crystal & symmetry & case & theory & remark & result \\
\hline
C₂H₄AlCl₄Cu & Pna2₁ & (110) surface, from the bulk band edges & ML-HSE06 & - & ionization energy 7.1 eV \\
ZrN(100)/CaWO$_{4}$(001) interface & - & - & ML-r²SCAN+rVV10 & this method failed a lab check & work of separation (WoS) 1.2 J/m² \\
Gd$_{8}$Y$_{8}$SeS & P1 & - & ML-r²SCAN+D4 & - & bulk modulus 43 GPa \\
In0.3125Ga0.6875N/In0.25Al0.3125Ga0.4375N on Al0.75Ga0.25N(0001) & - & - & ML-HSE06+SOC & this method failed a lab check & valence-band offset (In$_{0.3125}$Ga$_{0.6875}$N minus In$_{0.25}$Al$_{0.3125}$Ga$_{0.4375}$N) 0.3 eV \\
Pt2In2As & P3m1 & (01-11) surface & ML-r2SCAN & - & workfunction 4.5 eV \\
YSe(100) on AgInSe$_{2}$(110) & - & - & ML-r²SCAN+rVV10 with HSE06 band edges & this method failed a lab check & Schottky barrier height for electrons -0.3 eV \\
barium hafnium titanium oxide Ba$_{8}$HfTi$_{7}$O$_{24}$ & I4mm & - & ML-r²SCAN+U & - & electron effective mass 0.8 m_0 \\
Ba2SiO4 & I4/mmm & Ba and Si on each other's sites, charge: 0 & ML-r2SCAN & - & defect formation energy E$_{form}$ of a closely spaced antisite pair 6.9 eV \\